Machine-learning estimates for known or invented materials (not calculations)

formula, space group, method, remark, result
interface between Rh and 3C-SiC (110), -, ML-r²SCAN with HSE06 band edges, this method failed a lab check, Schottky barrier to the conduction band 0.82 eV
Cu₁₆B₁₆Te₂₄S₇O, P1̄, ML-hybrid DFT (HSE06), -, predicted Eg 1.34 eV